ML estimates for known or invented materials:

Formula & Functional & Remark & Young's modulus [GPa] \\
\hline
a-Te0.6Zr0.2Y0.16Hf0.04O1.92 & ML-r2SCAN+rVV10 & a learned potential made the glass & 59 \\